None of the values below was calculated or measured; each is a machine-learned estimate of what the named method would yield. Some random noise has been added.

Entry for Mo(110) on Nb$_{2}$O$_{5}$(111) (B-type pentoxide structure) with oxygen at an areal density of 3.0 nm^-2 between them (remark: not checked against measurements): ML-estimated r²SCAN work of separation = 1.0 J/m^2.
The table lists the ML-estimated r²SCAN interfacial work of separation (both surfaces relaxed, impurity retained by the one that binds it more strongly) for the K(110)/LaB$_{6}$(111) (calcium hexaboride structure) stack with phosphorus at 10.7 atoms per nm² between the layers (remark: not checked against measurements) as 1.11 J/m^2.
For the work of separation (relaxed, with the impurity staying on whichever surface gives the lower energy) for TiAl(101) on Hf-ended SrHfO$_{3}$(101) (orthorhombic perovskite structure) with a sheet density of 1.3e15 hydrogen atoms per cm² trapped beneath the film (remark: not checked against measurements), the ML-estimated r²SCAN value is 0.3 J/m^2.
ML-estimated r²SCAN puts the relaxed adhesion energy (work per area to split the interface, minimized over which surface keeps the impurity) for CuAu(101) on LiF(001) (rock salt structure) with zirconium at a dose of 6.3e14 cm^-2 where the two meet (remark: not checked against measurements) at 1.0 J/m^2.
